Calculated results with some random noise added

formula  system  method  E(-1/-2) − E_VBM [eV]
β-Si3N4  Mg substituting for Si  approximate HSE06  1.51